These notes report only estimates from a machine-learned model of what the named methods would give, not calculations or measurements. Some random noise has been added.

Here the segregation energy (negative when the best interface site is more stable than a site inside the semiconductor) for substitutional C on the Si site at the erbium/silicon(110) interface (remark: an idealized interface) is given by ML-predicted DFT (r2SCAN) as -1.43 eV.
The segregation energy (energy change on moving the dopant from inside the semiconductor to its most stable interface site) obtained with ML-predicted DFT (r2SCAN) for the B_Si substitutional defect where osmium (hcp) meets silicon(111) (remark: an idealized interface) is -0.5 eV.
What does ML-predicted DFT (r2SCAN) give for the interface segregation energy of an extra Ti atom between lattice sites at the interface of scandium monogermanide on germanium(100) (remark: an idealized interface)? -1.3 eV.
The ML-predicted DFT (r2SCAN) functional places the solute segregation energy (energy with the dopant at its preferred interface site less that with it in the semiconductor) for substitutional Sb on the Si site sitting between the V3Pd film and the silicon(111) surface (remark: an idealized interface) at -0.8 eV.
ML-predicted DFT (r2SCAN) predicts the solute segregation energy (energy with the dopant at its preferred interface site less that with it in the semiconductor) for Sn at a site normally held by Si where Rh2Ge meets silicon(100) (remark: an idealized interface) to be -1.1 eV.
For an interstitial Al atom in the interfacial region of Rh2Sn (relaxed from COD 1522864)/germanium(100) (remark: an idealized interface), the ML-predicted DFT (r2SCAN) segregation energy (negative when the best interface site is more stable than a site inside the semiconductor) is about -2.8 eV.
If you need the segregation energy (energy change on moving the dopant from inside the semiconductor to its most stable interface site) for the Zn_Si substitutional defect at an interface site in the lanthanum monogermanide (relaxed from COD 7222537)/silicon(110) stack (remark: an idealized interface), ML-predicted DFT (r2SCAN) gives -2.0 eV.
The ML-predicted DFT (r2SCAN) interface segregation energy (referenced to the dopant inside the semiconductor, negative if the best interface site attracts it) for a single Al atom replacing Ge at the beryllium/germanium(110) interface (remark: an idealized interface) is about -1.03 eV.
Based on ML-predicted DFT (r2SCAN), the segregation energy per dopant atom for substitutional C on the Si site at the boundary between silicon(100) and a film of Hf5Ge3 (Mn5Si3 type) (remark: an idealized interface) is estimated at -1.0 eV.
